Surrogate-model predictions for possibly hypothetical materials.

Within ML-r²SCAN+rVV10 with HSE06 band edges, a substitutional H impurity at the Se site (H_Se) in W₃Se₅S₅ (No. 1) (in the growth that favours it most) (remark: further charges may be stable) is found to have a formation energy ΔEf with the Fermi level at the center of the bandgap of 1.58 eV.

Within an ML model of the study of a defect (r²SCAN+rVV10, against HSE06's band edges, with one trapped carrier's self-interaction removed), F on O's site in NaNdSiSO2 (R-3m) (remark: further charges may be stable) is found to have a defect formation energy E_f (EF at midgap, most favorable chemical potentials) of 1.21 eV.

A substitutional C impurity at the S site (C_S) in K₃Y₃AgMg₄GaSe₃S₉ (No. 143) was studied in an ML model of the study of a defect (r²SCAN, against HSE06's band edges, with one trapped carrier's self-interaction removed) (remark: further charges may be stable), where its defect formation energy E_f (EF at midgap, most favorable chemical potentials) equals 5.00 eV.

The Zn self-interstitial (Znᵢ) in zinc yttrium oxide ZnY₂O₄ (No. 3) (in the growth that favours it most) was studied in ML-r²SCAN with HSE06 band edges (remark: further charges may be stable), where its formation energy ΔEf with the Fermi level at the center of the bandgap equals 0.59 eV.

Within an ML model of the study of a defect (r²SCAN+rVV10, against HSE06's band edges), a Ga interstitial defect (Gaᵢ) in bismuth indium sulfide BiIn₃S₄ (No. 9) (remark: further charges may be stable) is found to have a defect formation energy E_f (EF at midgap, most favorable chemical potentials) of 0.09 eV.

Within ML-r²SCAN with HSE06 band edges, P on Si's site in Ba2ZnSi2O7 (C2/c) (in the growth that favours it most) (remark: further charges may be stable) is found to have a formation energy ΔEf with the Fermi level at the center of the bandgap of -0.01 eV.

Within ML-r²SCAN with HSE06 band edges, a missing O atom (v_O) in barium platinum plutonium oxide Ba₂PtPuO₆ (No. 12) (in the growth that favours it most) (remark: further charges may be stable) is found to have a formation energy ΔEf with the Fermi level at the center of the bandgap of 1.69 eV.

A substitutional Ga impurity at the Zn site (Ga_Zn) in AgZnPS₄ (No. 33) (in the growth that favours it most) was studied in ML-r²SCAN with HSE06 band edges (remark: further charges may be stable), where its formation energy ΔEf with the Fermi level at the center of the bandgap equals 0.74 eV.

A substitutional N impurity at the Se site (N_Se) in zinc aluminum selenide Zn₂Al₂Se₅ (No. 4) was studied in an ML model of the study of a defect (r²SCAN, against HSE06's band edges, with one trapped carrier's self-interaction removed) (remark: further charges may be stable), where its defect formation energy E_f (EF at midgap, most favorable chemical potentials) equals 1.57 eV.

Within an ML model of the study of a defect (r²SCAN, against HSE06's band edges), a H interstitial defect (Hᵢ) in SiC (silicon carbide) (No. 186) (remark: further charges may be stable) is found to have a defect formation energy E_f (EF at midgap, most favorable chemical potentials) of 3.01 eV.

A Sn-on-Si antisite (Sn_Si) in Be₂Si₃Ni₄SnGe₂P₁₂ (No. 2) (in the growth that favours it most) was studied in ML-r²SCAN with HSE06 band edges (remark: further charges may be stable), where its formation energy ΔEf with the Fermi level at the center of the bandgap equals 0.35 eV.

A H interstitial defect (Hᵢ) in silver zinc indium selenide AgZnInSe₃ (No. 8) (in the growth that favours it most) was studied in ML-r²SCAN+rVV10 with HSE06 band edges (remark: further charges may be stable), where its formation energy ΔEf with the Fermi level at the center of the bandgap equals 1.35 eV.

S on As's site in RbSiAsTe (P63mc) (in the growth that favours it most) was studied in ML-r²SCAN with HSE06 band edges (remark: further charges may be stable), where its formation energy ΔEf with the Fermi level at the center of the bandgap equals 1.26 eV.

Within ML-r²SCAN+rVV10 with HSE06 band edges, Ce on Li's site in Li2AgSb (F-43m) (in the growth that favours it most) (remark: further charges may be stable) is found to have a formation energy ΔEf with the Fermi level at the center of the bandgap of 2.49 eV.

Within ML-r²SCAN with HSE06 band edges, interstitial Hg in In3AlO6 (R-3) (in the growth that favours it most) (remark: further charges may be stable) is found to have a formation energy ΔEf with the Fermi level at the center of the bandgap of 3.40 eV.

A missing As atom (v_As) in SrAsSe₃ (No. 91) (in the growth that favours it most) was studied in ML-r²SCAN+rVV10 with HSE06 band edges (remark: further charges may be stable), where its formation energy ΔEf with the Fermi level at the center of the bandgap equals 1.53 eV.

A substitutional Zn impurity at the In site (Zn_In) in Na₄Sc₃InSi₈O₂₄ (No. 3) (in the growth that favours it most) was studied in ML-r²SCAN with HSE06 band edges (remark: further charges may be stable), where its formation energy ΔEf with the Fermi level at the center of the bandgap equals -0.17 eV.

Within ML-r²SCAN with HSE06 band edges, a substitutional Sb impurity at the Te site (Sb_Te) in Co₂Ge₃Te₃ (No. 148) (in the growth that favours it most) (remark: further charges may be stable) is found to have a formation energy ΔEf with the Fermi level at the center of the bandgap of 0.02 eV.

Within ML-r²SCAN with HSE06 band edges, a Mg-on-S antisite (Mg_S) in MgGeS₃ (No. 12) (in the growth that favours it most) (remark: further charges may be stable) is found to have a formation energy ΔEf with the Fermi level at the center of the bandgap of 2.47 eV.

Within ML-r²SCAN+rVV10 with HSE06 band edges, a substitutional Si impurity at the Ga site (Si_Ga) in potassium gallium selenide K₃GaSe₃ (No. 14) (in the growth that favours it most) (remark: further charges may be stable) is found to have a formation energy ΔEf with the Fermi level at the center of the bandgap of 0.42 eV.

Y vacancy in YOF (P4/nmm) (in the growth that favours it most) was studied in ML-r²SCAN+rVV10 with HSE06 band edges (remark: further charges may be stable), where its formation energy ΔEf with the Fermi level at the center of the bandgap equals 1.16 eV.

The Zn self-interstitial (Znᵢ) in calcium zinc oxide CaZnO₂ (No. 166) (in the growth that favours it most) was studied in ML-r²SCAN with HSE06 band edges (remark: further charges may be stable), where its formation energy ΔEf with the Fermi level at the center of the bandgap equals 1.34 eV.

Within ML-r²SCAN+rVV10 with HSE06 band edges, Li on Mg's site in MgSnAs2 (I-42d) (in the growth that favours it most) (remark: further charges may be stable) is found to have a formation energy ΔEf with the Fermi level at the center of the bandgap of 0.64 eV.

Te on Br's site in SmBi2O4Br (P4/mmm) was studied in an ML model of the study of a defect (r²SCAN, against HSE06's band edges, with one trapped carrier's self-interaction removed) (remark: further charges may be stable), where its defect formation energy E_f (EF at midgap, most favorable chemical potentials) equals 0.60 eV.

Within an ML model of the study of a defect (r²SCAN+rVV10, against HSE06's band edges), a substitutional Ni impurity at the Se site (Ni_Se) in Mg₂TeSe (No. 160) (remark: further charges may be stable) is found to have a defect formation energy E_f (EF at midgap, most favorable chemical potentials) of 2.47 eV.

Within ML-r²SCAN with HSE06 band edges, F on S's site in Cu2ZnSiS4 (I-42m) (in the growth that favours it most) (remark: further charges may be stable) is found to have a formation energy ΔEf with the Fermi level at the center of the bandgap of 1.90 eV.

Se on Hg's site in Mg2BeHg3Se6 (Pccn) (in the growth that favours it most) was studied in ML-r²SCAN with HSE06 band edges (remark: further charges may be stable), where its formation energy ΔEf with the Fermi level at the center of the bandgap equals 1.22 eV.

Within ML-r²SCAN with HSE06 band edges, a substitutional Rh impurity at the Ge site (Rh_Ge) in ZrGe₂O₆ (No. 15) (in the growth that favours it most) (remark: further charges may be stable) is found to have a formation energy ΔEf with the Fermi level at the center of the bandgap of 1.72 eV.

A substitutional Al impurity at the Si site (Al_Si) in BeSi₂As₂ (No. 119) was studied in an ML model of the study of a defect (r²SCAN, against HSE06's band edges) (remark: further charges may be stable), where its defect formation energy E_f (EF at midgap, most favorable chemical potentials) equals 0.24 eV.

Within an ML model of the study of a defect (r²SCAN, against HSE06's band edges), a H interstitial defect (Hᵢ) in SrO (strontium oxide) (No. 194) (remark: further charges may be stable) is found to have a defect formation energy E_f (EF at midgap, most favorable chemical potentials) of 1.04 eV.

A substitutional S impurity at the Sb site (S_Sb) in francium magnesium antimonide FrMgSb (No. 62) (in the growth that favours it most) was studied in ML-r²SCAN+rVV10 with HSE06 band edges (remark: further charges may be stable), where its formation energy ΔEf with the Fermi level at the center of the bandgap equals 0.75 eV.

Sn on As's site in Sn2As5 (C2/m) (in the growth that favours it most) was studied in ML-r²SCAN+rVV10 with HSE06 band edges (remark: further charges may be stable), where its formation energy ΔEf with the Fermi level at the center of the bandgap equals 0.48 eV.